# Surrogate-model predictions for real and hypothetical materials

With an ML model of a dielectric-dependent hybrid with spin–orbit coupling, we obtain for the Bi0.5La0.5InO3/K0.5Ag0.5Nb0.75Sb0.25O3 interface, strained to BaZr0.5Sn0.5O3 (001) (remark: this method failed a lab check) an E_c(second layer) - E_c(first layer) of -1.6 eV.
With an ML model of a dielectric-dependent hybrid with spin–orbit coupling, we obtain for BaSnO3/La0.5Y0.5Sc0.75In0.25O3 on PbHfO3(001) (remark: this method failed a lab check) an E_c(second layer) - E_c(first layer) of 3.6 eV.
Calculations on Co(0001) bonded to zinc blende-structured BN(110) with ML-r²SCAN+rVV10 with HSE06 band edges yield an electron injection barrier of 3.0 eV.
Calculations on Ga4In3Y2Ge [Fm-3m, #225] with ML-r²SCAN yield an incompressibility of 65 GPa.
Calculations on monolayer MoSe2 on a RuO2(110) electrode with ML-r²SCAN+rVV10 with HSE06 band edges (remark: this method failed a lab check) yield an electron injection barrier of 1.4 eV.
Calculations on HgCeRbTe3 [Cmcm, #63] (temperature: 300) with ML-r²SCAN+rVV10 yield an isotopically pure average lattice thermal conductivity at room temperature (r2SCAN, BTE) of 0.7 W m⁻¹ K⁻¹.
Calculations on amorphous S0.47As0.28Ge0.14Ga0.11 with ML-r²SCAN+D3 (remark: a learned potential made the glass) yield an energy of formation (E_form) of -0.2 eV atom⁻¹.
Calculations on Bi2MnTi10O18 [P2_1, #4] (evaluated at temperature T = 300 K) with ML-r²SCAN+U yield a lattice thermal conductivity without isotope scattering of 4 W m⁻¹ K⁻¹.
With ML-r²SCAN, we obtain for RuYSr3O6 [R-3c, #167] a predicted band gap of 0.4 eV.
With ML-HSE06, we obtain for the point defect Nb_{Y} in YCl3 [Pnma, #62] (remark: further charges may be stable) a (0/+) donor level above the valence band of 2.4 eV.
With ML-r²SCAN, we obtain for Al4Fe3Ca2 [Cmcm, #63] a shear modulus of 45 GPa.
Calculations on CuLaVO4 [Cmcm] with ML-r²SCAN (remark: without LO-TO splitting) yield a maximum zone-center phonon frequency (no LO-TO splitting) of 730 cm⁻¹.
Calculations on the point defect V_{O} in GdLa15O24 [C2, #5] with ML-r²SCAN with HSE06 band edges (remark: further charges may be stable) yield a (0/+) donor level above the valence band of 4.2 eV.
Calculations on the Na0.5K0.5SbO3/PbHfO3 interface, strained to BaSnO3 (001) with an ML model of a dielectric-dependent hybrid with spin–orbit coupling (remark: this method failed a lab check) yield an E_v(first layer) - E_v(second layer) of -1.0 eV.
Calculations on 2L-TaNiTe2 with ML-r²SCAN+rVV10 (remark: this method failed a lab check) yield a separation work of 0.37 J m⁻².
Calculations on the (101) surface of C22H22N4 [P-1] with ML-r²SCAN yield a γ_surf of 0.1 J m⁻².
With ML-r²SCAN+U, we obtain for Co3GeTi4O16 [P21] a predicted band gap of 0.9 eV.
With ML-r²SCAN, we obtain for HfMgSe3 [P-31m, #162] (evaluated at temperature T = 300 K) a lattice thermal conductivity without isotope scattering of 3.0 W m⁻¹ K⁻¹.
Calculations on Pt2Zr(311) surface [Fd-3m, #227] with ML-r²SCAN yield a vacuum work function of 4.3 eV.
With ML-r²SCAN+rVV10 with HSE06 band edges, we obtain for I-4 ZnAl2Te4(001) on Pm-3m Ca3SnO(110) an E_v(film) - E_v(substrate) of -1.8 eV.
Calculations on monolayer SnS2 on a NbC(100) electrode with ML-r²SCAN+rVV10 yield an unrelaxed work of adhesion of 1.1 J m⁻².
Calculations on Cmcm Hf3AlN(001) on Cmc21 Mg2PN3(100) with ML-r²SCAN+rVV10 with HSE06 band edges (remark: this method failed a lab check) yield an electron injection barrier of 2.4 eV.
With ML-r²SCAN with HSE06 band edges, we obtain for the point defect Co_{O} in Hf2CoO5 [Cmcm, #63] (remark: further charges may be stable) a (0/+) donor level above the valence band of 2.5 eV.
With ML-r²SCAN+rVV10, we obtain for amorphous Ti0.58Te0.23Al0.19O1.91 (remark: a learned potential made the glass) a formation energy relative to the pure elements of -2.8 eV atom⁻¹.